Crystal; Space group; Theory; Ideal solar conversion efficiency of a 0.5 micron thick PV cell without phonon-assisted absorption [%]
Tl2Y2PaTe6; C2/m; ML-r2SCAN+rVV10 shifted to the HSE06 gap; 18
La₂H₂TeS; P3̄m1; ML-r2SCAN shifted to the HSE06 gap; 7
Rb3YEr2Te6; C2/m; ML-r2SCAN+rVV10 shifted to the HSE06 gap; 3
Sr₄IBr₆Cl; P2₁2₁2; ML-r2SCAN+rVV10 shifted to the HSE06 gap; 0
NaBiZn₂F₈ (sodium bismuth zinc fluoride); I422; ML-r2SCAN shifted to the HSE06 gap; 0
Ta4P2W3O24; P4/mmm; ML-r2SCAN+rVV10 shifted to the HSE06 gap; 0
CsRbBe2F6; C2/c; ML-r2SCAN shifted to the HSE06 gap; 0
Zn₄S₃Se; P4̄3m; ML-r2SCAN+rVV10 shifted to the HSE06 gap; 4